Estimated by a model fitted to DFT

At the ML-predicted r2SCAN+rVV10 level, Fm-3m LaSe(100) on I41/amd TaBO4(110) (remark: this method failed a lab check: work of separation) shows a W_sep of 1.17 J m-2.
At the ML-predicted r2SCAN+rVV10 level, tetragonal AgTaF6(001) on a cubic PbSe(100) substrate shows a W_sep of 0.62 J m-2.